Surrogate-model predictions

2H-AlN, Ga on Al's site next to Mn on Al's site | ML-predicted HSE06 (remark: shallow levels aren't counted) | +2/+1 ionization level above the VBM 0.68 eV
diamond cubic Si, vacancy of Si next to interstitial N | surrogate HSE06 (remark: shallow levels aren't counted) | (+1/0) level measured from the valence band maximum 0.29 eV